According to ML-r2SCAN with HSE06 band edges, V3Si on diamond(111) (remark: this method failed a lab check) has a Schottky barrier height for electrons of 3.90 eV.
At the ML-r2SCAN with HSE06 band edges level, TaC on GaSb(001) (remark: this method failed a lab check) shows a Schottky barrier height for electrons of 0.32 eV.
According to ML-r2SCAN with HSE06 band edges, Ni₂B/AlGaSb₂(001) (remark: this method failed a lab check) has a Schottky barrier height for electrons of 0.51 eV.
At the ML-r2SCAN with HSE06 band edges level, NbRh₃/InGaP₂(001) (remark: this method failed a lab check) shows a Schottky barrier height for electrons of 0.79 eV.
According to ML-r2SCAN with HSE06 band edges, TiGa₃/diamond(110) (remark: this method failed a lab check) has a Schottky barrier height for electrons of 4.27 eV.
According to ML-r2SCAN with HSE06 band edges, YGe/6H-SiC(0001) (remark: this method failed a lab check) has a Schottky barrier height for electrons of 0.92 eV.
At the ML-r2SCAN with HSE06 band edges level, Pt/diamond(110) (remark: this method failed a lab check) shows a Schottky barrier height for electrons of 4.08 eV.
According to ML-r2SCAN with HSE06 band edges, Ni₃Sn₄/BAs(110) (remark: this method failed a lab check) has a Schottky barrier height for electrons of 1.51 eV.